## monoclinic V2CoIrAl2 [Pm, monoclinic]
ML-r2SCAN results
hole effective mass m_p*: 1.2 m₀

## trigonal NaTlThCl6 [P-31c, trigonal]
ML-r2SCAN+rVV10 results
hole effective mass m_p*: 1.2 m₀

## tetragonal CuGa2PS2 [I-4m2, tetragonal]
ML-r2SCAN+rVV10 results
hole effective mass m_p*: 0.8 m₀

## hexagonal K4Na2AsP [P-6m2, hexagonal]
ML-r2SCAN+rVV10 results
hole effective mass m_p*: 3.0 m₀

## orthorhombic CsTl2AgCl4 [Cmcm, orthorhombic]
ML-r2SCAN+rVV10 results
hole effective mass m_p*: 1.3 m₀

## monoclinic Mg4CdS5 [C2/m, monoclinic]
ML-r2SCAN+rVV10 results
hole effective mass m_p*: 0.9 m₀

## tetragonal Bi2InSe4I [P4_2mc, tetragonal]
ML-r2SCAN+rVV10 results
hole effective mass m_p*: 0.8 m₀

## ScIn2Br5 [C2/c]
ML-r2SCAN+rVV10 results
hole effective mass m_p*: 1.1 m₀

## triclinic C13H10F3YbO2 [P-1, triclinic]
ML-r2SCAN+rVV10 results
hole effective mass m_p*: 11 m₀

## BaIn2Se2S2 [Cccm]
ML-r2SCAN+rVV10 results
hole effective mass m_p*: 1.1 m₀

## hexagonal Ba2Mn6V3O14 [P6_3mc, hexagonal]
ML-r2SCAN+U+rVV10 results
hole effective mass m_p*: 10 m₀

## Hg2ZrO3 [C2/m], carriers: holes
ML-HSE06 with spin-orbit coupling where it matters, averaged at 300 K, over all directions results
average hole effective mass (HSE06): 0.7 m₀

## triclinic CsLiAc2O4 [P-1, triclinic]
ML-r2SCAN results
hole effective mass m_p*: 3 m₀

## PtGaSe [P21/c]
ML-r2SCAN results
hole effective mass m_p*: 0.32 m₀

## rhombohedral Sc3InO6 [R-3, rhombohedral]
ML-r2SCAN results
hole effective mass m_p*: 3.2 m₀

## orthorhombic K6LaGdZr2I4O8 [Imma, orthorhombic]
ML-r2SCAN results
hole effective mass m_p*: 1.7 m₀